These calculated values have been blurred a little, so none is exact.

Evaluating the conduction band offset of ThCu2P2 with respect to Hf2N2S for trigonal ThCu2P2(0001)/trigonal Hf2N2S(0001) with approximate r²SCAN+rVV10 with HSE06 band edges gives 0.0 eV.
Note that the approximate DFT (r2SCAN) metastable transition level ε(7+/6+) measured from the VBM for N on O's site next to Si on Hf's site in HfZrO4 (Pc, an ordered alloy) (remark: N_O–Si_Hf(+7) may not be converged) is about 0.77 eV.
Using approximate PBE0, we find that the transition level ε(0/-) measured from the VBM for a Ca dopant on a La site neighboring a vacancy on the O sublattice in rhombohedral AlLaO3 (R-3c) is 4.5 eV.
The approximate hybrid DFT (HSE06) functional places the transition level ε(0/-) measured from the VBM for a Re dopant on a W site neighboring a vacancy on the Se sublattice in 2H-Se2W (P63/mmc) at 1.4 eV.
The approximate HSE06 + spin-orbit coupling result for the conduction band offset of In0.4375Al0.5625P with respect to In0.4375Al0.5625As of InxAl1−xAs (x = 0.4375)/InxAl1−xP (x = 0.4375), pseudomorphic on In0.875Ga0.125P(001) is about -0.28 eV.
Method: approximate r²SCAN+rVV10 with HSE06 band edges; property: conduction band offset of MoTeSe with respect to MoSe2; structure: 1L-MoTeSe/1L-MoSe2; value: about -0.44 eV.
The approximate DFT (r2SCAN) number for the binding energy of the solute-vacancy pair (positive when bound) of V_Ag-mediated Ni_Ag diffusion in Ag is about 0.04 eV.
The valence band offset of PbHf0.75Ti0.25O3 with respect to Ca0.5Pb0.5Sn0.5Ti0.5O3 that approximate dielectric-dependent hybrid + spin-orbit coupling assigns to PbHfxTi1−xO3 (x = 0.75)/Ca0.5Pb0.5Sn0.5Ti0.5O3, pseudomorphic on Ca0.5Pb0.5Sn0.5Ti0.5O3(001) is about -0.4 eV.
Q: What is the approximate r²SCAN+rVV10 with HSE06 band edges valence band offset of SrBi2Ta2O9 with respect to MoS2 for Cmc21 SrBi2Ta2O9(110) on R3m MoS2(0001)? A: about -1.44 eV.
Estimated valence band offset of Cu2GeSe3 with respect to SrTiO3 for Cc Cu2GeSe3(010) on Pm-3m SrTiO3(110) (approximate r²SCAN+rVV10 with HSE06 band edges): about 2.6 eV.
In the approximate r²SCAN+rVV10 with HSE06 band edges description of 1L-HfS2/1L-Cu2WS4, the conduction band offset of HfS2 with respect to Cu2WS4 is about -0.48 eV.
With approximate r²SCAN+rVV10, the W_sep for trigonal La2O3(0001)/cubic NaBr(110) is about 0.0 J m-2.
As for a N dopant on an O site neighboring a vacancy on the O sublattice in α-quartz GeO2 (P3121) (remark: N_O–v_O(+2) has rearranged away from the named sites; a lower state of N_O–v_O(+2) may be missing; N_O–v_O(+1) has rearranged away from the named sites), the transition level ε(2+/+) measured down from the CBM with approximate hybrid DFT (HSE06) comes out at about 4.00 eV.
Applied to a Σ9(114) grain boundary in Mo with C at interstitial site 2, approximate DFT (r2SCAN) gives the E_seg per defect as -2.06 eV.
With the approximate DFT (r2SCAN) functional, the rigid work of separation for crystalline TiW on amorphous HfO2 with 4.5 O/nm² between them (remark: a learned potential made the glass) works out to 3.92 J m-2.
